Rough figures, taken from calculations and perturbed at random.

According to approximate DFT-r2SCAN, the segregation energy (from the interior of AlAs) for Bi incorporated on the As sublattice at the AlAs-on-GaAs(001) interface (0.78×10¹⁴ per cm²) equals -0.34 eV.
System: N in place of Sb at the interface of InAs on GaSb(001) (1.33×10¹⁴ per cm²); functional: approximate DFT-r2SCAN; segregation energy (from the interior of GaSb): -0.3 eV.
In the approximate DFT-r2SCAN description of Cl as an interstitial at the interface of Si0.75Ge0.25 on Si(001) (1.69×10¹⁴ per cm²) (remark: the alloy is an ordered stand-in), the segregation energy (from the interior of Si0.75Ge0.25) is 0.00 eV.
In the approximate DFT-HSE06 description of Si in place of Al or Ga at the interface of AlN on GaN(0001) (2.85×10¹⁴ per cm²), the segregation energy (from the interior of GaN) is about 0.26 eV.
The segregation energy (from the interior of GaSb) for C incorporated on the Sb sublattice at the InAs-on-GaSb(001) interface (1.33×10¹⁴ per cm²), according to approximate DFT-r2SCAN, is about -0.08 eV.
For a substitutional Te impurity (Ge or Si site) at the Si0.75Ge0.25-on-Si(110) interface (0.6×10¹⁴ per cm²) (remark: the alloy is an ordered stand-in), we find the approximate DFT-r2SCAN segregation energy (from the interior of Si0.75Ge0.25) to be about 0.06 eV.
